Estimates for ideal, clean interfaces

estimated r2SCAN+rVV10 predicts that I4/mmm ZrH2(101) on Fm-3m ErSb(100) has a work of separation of 1.5 J/m². estimated r2SCAN+rVV10 predicts that RuAl(110) on a VN(001) (rock salt structure) substrate (remark: this method has passed no lab check, and failed one on pairs that react) has a work of separation of 2.5 J/m².